SrSnO3 [R-3], neutral Sn vacancy, Sn-rich by ML-DFT (r2SCAN) -> ΔE_f 10.22 eV
NiMoSe4 [P2/c, #13], neutral selenium vacancy (VSe), Se-rich growth conditions by ML-r2SCAN+U -> ΔE_f 1.72 eV
Ga2O3 [C2/m, #12], neutral gallium vacancy (VGa), Ga-rich growth conditions by ML-DFT (r2SCAN) -> ΔE_f 9.70 eV
Sc2OS2 [P-1, #2], neutral scandium vacancy (VSc), Sc-rich growth conditions by ML-r2SCAN+rVV10 -> ΔE_f 9.18 eV
Cu3TaSe3Te [R3m, #160], neutral copper vacancy (VCu), Cu-rich growth conditions by ML-DFT (r2SCAN) -> ΔE_f 0.87 eV
Gd2HfO5 [Pnma, #62], neutral oxygen vacancy (VO), O-rich growth conditions by ML-DFT (r2SCAN) -> ΔE_f 6.39 eV
KErMo2O8 [C2, #5], neutral oxygen vacancy (VO), O-rich growth conditions by ML-DFT (r2SCAN) -> ΔE_f 4.67 eV
EuRuO3 [Pm-3m, #221], neutral oxygen vacancy (VO), O-rich growth conditions by ML-DFT (r2SCAN) -> ΔE_f 4.03 eV
Zn2V2O7 [C2/c, #15], neutral oxygen vacancy (Vac_O), O-rich growth conditions by ML-DFT (r2SCAN) -> ΔE_f 4.02 eV
CuSiAgTe3 [Cc, #9], neutral copper vacancy (VCu), Cu-rich growth conditions by ML-DFT (r2SCAN) -> ΔE_f 0.05 eV
Zr4Ge4Se9S3 [P1], neutral Se vacancy, Se-rich by ML-r2SCAN+rVV10 -> ΔE_f 2.61 eV
Rb4SnO3 [Cc, #9], neutral tin vacancy (VSn), Sn-rich growth conditions by ML-DFT (r2SCAN) -> ΔE_f 3.48 eV
LaSi6Sb6 [P6/mmm, #191], neutral antimony vacancy (VSb), Sb-rich growth conditions by ML-DFT (r2SCAN) -> ΔE_f 1.25 eV
Co4CaFe2Te6S2 [P-4m2, #115], neutral calcium vacancy (VCa), Ca-rich growth conditions by ML-DFT (r2SCAN) -> ΔE_f 4.09 eV
Ba6Ti7Ta9O42 [P3], neutral O vacancy, O-rich by ML-DFT (r2SCAN) -> ΔE_f 5.09 eV
Ca2YNbO6 [Pc, #7], neutral oxygen vacancy (VO), O-rich growth conditions by ML-hybrid DFT (HSE06) -> ΔE_f 6.56 eV
La2RuAgZn [P4/mmm, #123], neutral ruthenium vacancy (VRu), Ru-rich growth conditions by ML-DFT (r2SCAN) -> ΔE_f 0.76 eV
YSi2 [I41/amd, #141], neutral yttrium vacancy (VY), Y-rich growth conditions by ML-DFT (r2SCAN) -> ΔE_f 2.84 eV
Ta2W10N13 [P4/mbm], neutral N vacancy, N-rich by ML-DFT (r2SCAN) -> ΔE_f 1.03 eV
ZnFe2O4 [Fd-3m], neutral Fe vacancy, Fe-rich by ML-DFT (r2SCAN) -> ΔE_f 6.57 eV
HfAsSe [Immm], neutral Se vacancy, Se-rich by ML-r2SCAN+rVV10 -> ΔE_f 3.26 eV
Tl2Ag2GeTe4 [Fmm2], neutral Te vacancy, Te-rich by ML-DFT (r2SCAN) -> ΔE_f 1.06 eV
SrTa2O6 [P21/c, #14], neutral strontium vacancy (VSr), Sr-rich growth conditions by ML-DFT (r2SCAN) -> ΔE_f 11.09 eV
Rh6AuZn5 [Immm, #71], neutral zinc vacancy (VZn), Zn-rich growth conditions by ML-DFT (r2SCAN) -> ΔE_f 2.61 eV
KBa2TcO6 [P21/c, #14], neutral barium vacancy (VBa), Ba-rich growth conditions by ML-DFT (r2SCAN) -> ΔE_f 8.21 eV
YLu3Se4S2 [Immm, #71], neutral lutetium vacancy (VLu), Lu-rich growth conditions by ML-r2SCAN+rVV10 -> ΔE_f 8.48 eV
Sr2B2S5 [P-3m1, #164], neutral sulfur vacancy (VS), S-rich growth conditions by ML-HSE06+D3 -> ΔE_f 3.20 eV
Ba5In2Sb [I4/mcm], neutral Sb vacancy, Sb-rich by ML-DFT (r2SCAN) -> ΔE_f 3.56 eV
Cr2GeO5 [Cmcm, #63], neutral oxygen vacancy (VO), O-rich growth conditions by ML-r2SCAN+U -> ΔE_f 4.54 eV
C5H7I3N2 [P-1], neutral N vacancy, N-rich by ML-r2SCAN+rVV10 -> ΔE_f 2.06 eV
Ba5Sc6O14 [Cmc21, #36], neutral oxygen vacancy (VO), O-rich growth conditions by ML-DFT (r2SCAN) -> ΔE_f 6.33 eV
Co2Sb [P4/nmm, #129], neutral cobalt vacancy (VCo), Co-rich growth conditions by ML-DFT (r2SCAN) -> ΔE_f -0.12 eV